| compound | symmetry | functional | predicted bandgap energy [eV] |
|---|---|---|---|
| hexagonal magnesium nickel arsenide (Mg2Ni2As) | P63/mcm, hexagonal | ML-DFT-HSE06 | 0.0 |
| monoclinic SnBaCuLiS4 | Pc, monoclinic | ML-DFT-HSE06 | 2.5 |